Surrogate-model predictions for possibly hypothetical materials (not simulated directly):

Q: What does an ML model of a dielectric-dependent hybrid + spin-orbit coupling give for the KTaO3/NaTaxSb1−xO3 (x = 0.25) heterojunction, coherently strained to (001)-oriented SrTiO3 (remark: this method failed a lab check)?
A: The electron barrier from the first layer into the second is 0.07 eV.

Q: What does ML-GGA-PBEsol give for ordered Ti2Ga2.5Al0.5 [P4/m, No. 83]?
A: The bulk modulus is 124 GPa.

Q: What does ML-r²SCAN give for the Zr3Y/a-Al2O3 interface (remark: a learned potential made the glass)?
A: The unrelaxed work of separation is 3.60 J/m².

Task: estimate the ML-r²SCAN result for ZrAuAl [F-43m, No. 216] (remark: without LO-TO splitting).
Answer: top optical phonon 269 cm⁻¹

Q: What does ML-HSE give for PaUO5 [C2/c, No. 15]?
A: The electronic permittivity is 4.31.

Task: estimate the ML-r²SCAN+rVV10 result for the interface between Mo(110) and CaF2(111) (remark: this method failed a lab check).
Answer: work of separation 0.56 J/m²

Q: What does ML-r²SCAN+D3 give for S51Ge38Ga11 glass (remark: a learned potential made the glass)?
A: The formation energy is -0.29 eV/atom.

Task: estimate the ML-r²SCAN and r²SCAN+rVV10 result for CNSOF5 [P-1, No. 2].
Answer: static permittivity 3.62

Task: estimate the ML-r²SCAN result for the (0001) surface of Na3GdAs2 [P-3m1].
Answer: ionization potential 2.35 eV

Q: What does ML-r²SCAN give for a (10-14)-oriented Th3RuO8 surface [R-3m, No. 166]?
A: The ionization potential is 4.72 eV.

Q: What does ML-r²SCAN give for PbZn2F6 [P-31m, No. 162] (T = 300 K)?
A: The isotopically pure lattice thermal conductivity is 2.12 W/(m K).

Q: What does ML-r²SCAN+rVV10 give for a (11-3)-oriented Y2Mg3SNSe3Br surface [P21/m, No. 11]?
A: The ionization potential is 5.09 eV.